These calculated values have been blurred a little, so none is exact

Calculations on the Cl-C pair (Cl_O–C_Al) in corundum (Al₂O₃) with approximate HSE06 hybrid DFT (remark: C_Al–Cl_O(-2) can rearrange into a lower defect; C_Al–Cl_O(-2) has rearranged away from the named sites; C_Al–Cl_O can rearrange into a lower defect) yield a (0/2−) level relative to the valence band maximum of 5.43 eV.
With approximate HSE06 hybrid DFT, we obtain for the H-vacancy pair (Hᵢ–V_La) in rhombohedral perovskite LaAlO₃ (remark: the host may rearrange around v_La–H_i(+1)) a complex binding energy for V_La⁰ + Hᵢ⁺ → (V_La-Hᵢ)⁺ (positive means attraction) of 1.72 eV.
With approximate r2SCAN meta-GGA, we obtain for Kᵢ migration in ordered zinc-blende Si₀.₅Ge₀.₅ (q=+1) an energy barrier for three-dimensional migration of 1.45 eV.
With approximate HSE06 hybrid DFT, we obtain for the Si-Ca pair (Si_Hf–Ca_Hf) in monoclinic HfO₂ [P2₁/c] (remark: the host may rearrange around Ca_Hf–Si_Hf(0)) a (0/2−) level relative to the valence band maximum of 1.27 eV.
With approximate HSE06 hybrid DFT, we obtain for the vacancy-F pair (V_O–F_O) in anatase TiO₂ a complex binding energy for Fermi level at the host's own trapped hole's level (positive means attraction) of 0.04 eV.
With approximate HSE06 hybrid DFT, we obtain for the Li-Be pair (Liᵢ–Be_Ga) in beta-Ga₂O₃ a (+/0) level relative to the valence band maximum of 1.04 eV.
With approximate HSE06 hybrid DFT, we obtain for H at an interstitial site in cubic BAs a (+/0) level relative to the valence band maximum of 0.47 eV.
Calculations on the F-C pair (Fᵢ–C_Si) in α-quartz SiO₂ [P3₂21] with approximate HSE06 hybrid DFT (remark: C_Si–F_i(0) can rearrange into a lower defect; C_Si–F_i can rearrange into a lower defect) yield a (0/2−) level's depth below the conduction band minimum of 1.59 eV.
Calculations on Fe on Ga's site next to interstitial Li in wurtzite GaN [P63mc] with approximate HSE06 hybrid DFT yield a complex binding energy for Fe_Ga⁰ + Liᵢ⁺ → (Fe_Ga-Liᵢ)⁺ (positive means attraction) of 0.19 eV.
Calculations on the C-C pair (C_N–C_N) in Si₂N₂O [Cmc2₁] with approximate HSE06 hybrid DFT yield a complex binding energy for C_N⁰ + C_N⁰ → (C_N-C_N)⁰ (positive means attraction) of -0.06 eV.
Calculations on K migration by the interstitial mechanism in Y3Al5O12 [Ia-3d] (garnet, charge +1) with approximate r2SCAN meta-GGA (remark: 1 of the search's elastic bands or relaxations gave no result, which could hide a lower path) yield an energy barrier for three-dimensional migration of 0.53 eV.
Calculations on the O-W pair (Oᵢ–W_In) in cubic In₂O₃ with approximate HSE06 hybrid DFT yield a complex binding energy for W_In³⁺ + Oᵢ²⁻ → (W_In-Oᵢ)⁺ (positive means attraction) of 3.35 eV.
Calculations on F on O's site next to a vacancy of O in tetragonal SrTiO3 [I4/mcm] with approximate HSE06 hybrid DFT (remark: sensitive to the host's soft mode; the perfect host can distort, which the reference lacks) yield a complex binding energy for neutral defects (positive means attraction) of -0.18 eV.
With approximate HSE06 hybrid DFT, we obtain for the vacancy-Cl pair (V_Se–Cl_Se) in zinc-blende ZnSe [F-43m] (remark: the host may rearrange around Cl_Se–v_Se(0)) a complex binding energy for neutral defects (positive means attraction) of 1.22 eV.
Calculations on the As-As pair (As_Ge–As_Ge) in argutite (GeO₂) with approximate HSE06 hybrid DFT yield a complex binding energy for Fermi energy at the valence band edge (positive means attraction) of -0.66 eV.
Calculations on the Sr-Al pair (Sr_Hf–Al_Hf) in ordered Hf₀.₅Zr₀.₅O₂ [Pc] (an ordered alloy) with approximate HSE06 hybrid DFT yield a complex binding energy for Al_Hf⁻ + Sr_Hf²⁻ → (Al_Hf-Sr_Hf)³⁻ (positive means attraction) of 0.14 eV.